Neural-network predictions for known or invented materials (not simulated directly)

formula & symmetry & case & method & remark & result \\
\hline
Ag2PbTe3(132) & Imm2 & - & ML-r2SCAN & - & work function Φ 5.0 eV \\
ZnMo2O7 & P21 & H_i & ML-DD-RSH-CAM & further charges may be stable & E(0/+) - E_VBM 4.8 eV \\
BaU2O6 & Fm-3m & (100) surface & ML-r²SCAN+U & - & surface energy per unit area 1.0 J/m² \\
K3Sr2Ca2Bi3F20(010) & Amm2 & - & ML-r2SCAN & - & surface energy per unit area 0.4 J/m² \\
Sr3GaN3 & Pnma & Ce_Ga & ML-r²SCAN with HSE06 band edges & further charges may be stable & E(0/+) - E_VBM 1.8 eV \\
ordered Sr0.5Ca0.5CuAs & Pnnm & - & ML-r²SCAN+rVV10 & - & G 46 GPa \\
Al(TeO4)F & C2/c & - & ML-HSE06 & - & estimated Eg 4.0 eV \\
amorphous 63SnO2-21HfO2-16SiO2 (mol%) & - & - & ML-r2SCAN & a learned potential made the glass & DC dielectric constant 14 \\
Na5Ca3AlP14 & Cm & - & ML-r2SCAN & - & static relative permittivity 13 \\
Ti3AuGa2(113) & P4/mmm & - & ML-r2SCAN & - & work function Φ 4.2 eV \\
Mg2Hg2OF6(013) & Fddd & from the bulk band edges & ML-r2SCAN & - & ionization energy 7.3 eV \\
C16H12FClO2Sn & P-1 & - & ML-r²SCAN+rVV10 & - & mh 10 m₀ \\